| Crystal | Functional | Remark | Result |
|---|---|---|---|
| TiRu(100) (Pm-3m)/Pt(100) (Fm-3m) | ML-r2SCAN+rVV10 | this method failed a lab check | work of separation 5.69 J/m² |
| amorphous Al9Si9Ge62S20 | ML-HSE06 | a learned potential made the glass | estimated gap without tail states 1.81 eV |